Approximate values: calculated results with some random noise added.

For the E(Si site, 3rd atomic layer of Si) − E(main interface site) for substitutional Al on the Si site at the GaP/Si(001) interface (sheet concentration of 1.69×10¹⁴ atoms/cm²), the approximate r2SCAN value is 0.97 eV.
For substitutional Sc on the Ga or In site at the In<sub>0.25</sub>Ga<sub>0.75</sub>As/GaAs(001) heterointerface (sheet concentration of 1.56×10¹⁴ atoms/cm²), the energy at the Ga site in the second atomic layer of In<sub>0.25</sub>Ga<sub>0.75</sub>As relative to the main interface site at the approximate HSE06 level of theory is about -0.03 eV.
The approximate r2SCAN interstitial site energy in the bulk-like region of Si, referenced to the main interfacial site for interstitial fluorine at the interface of Si<sub>0.75</sub>Ge<sub>0.25</sub> grown on (001)-oriented silicon (sheet concentration of 1.69×10¹⁴ atoms/cm²) (remark: the alloy is an ordered stand-in) is 0.06 eV.
Using approximate r2SCAN, we find that the site energy when replacing a host atom in the second silicon atomic layer, with the main interface site taken as zero for Sb in place of Ge or Si at the interface of Si on Si0.75Ge0.25(001) (1.66×10¹⁴ per cm²) (remark: the alloy is an ordered stand-in) is about 0.08 eV.
The substitutional impurity energy in the first atomic plane of silicon, referenced to the principal interfacial site obtained with approximate r2SCAN for the Ge/Si(110) heterostructure with an interfacial Ge or Si atom replaced by Al (sheet concentration of 1.59×10¹⁴ atoms/cm²) is 0.28 eV.
Turning to P replacing Ge or Si at the interface between Si<sub>0.5</sub>Ge<sub>0.5</sub> and the Si(110) substrate (sheet concentration of 1.19×10¹⁴ atoms/cm²) (remark: the alloy is an ordered stand-in), the approximate r2SCAN E(Si site, 3rd atomic layer of Si) − E(main interface site) amounts to about 0.0 eV.
Estimated energy at the Si site in the second atomic layer of Si<sub>0.5</sub>Ge<sub>0.5</sub> relative to the main interface site for B in place of Ge or Si at the interface of Si0.5Ge0.5 on Si(111) (1.95×10¹⁴ per cm²) (remark: the alloy is an ordered stand-in) (approximate HSE06): 0.02 eV.
The approximate r2SCAN prediction for the ΔE (substituting for Al in bulk In<sub>0.5</sub>Al<sub>0.5</sub>As, relative to the main interface site) of Zn in place of Al or In at the interface of In0.5Al0.5As on InP(001) (1.43×10¹⁴ per cm²) is about 0.0 eV.
The approximate r2SCAN data give the substitutional impurity energy in the first atomic plane of silicon, referenced to the principal interfacial site for Bi replacing Ge or Si at the interface between Si<sub>0.75</sub>Ge<sub>0.25</sub> and the Si(110) substrate (sheet concentration of 1.19×10¹⁴ atoms/cm²) (remark: the alloy is an ordered stand-in) as about 0.06 eV.
System: interstitial chlorine at the interface of GaP grown on (001)-oriented silicon (sheet concentration of 1.69×10¹⁴ atoms/cm²); functional: approximate r2SCAN; interstitial site energy in the bulk-like region of Si, referenced to the main interfacial site: 0.04 eV.
